Surrogate-model predictions

ML-predicted HSE06 predicts that Hf on O's site next to Ti on Hf's site in monoclinic HfO2 in P21/c has a binding energy (positive if they attract) (Hf_O(-1) + Ti_Hf(-1) → Hf_O–Ti_Hf(-2)) of 1.2 eV.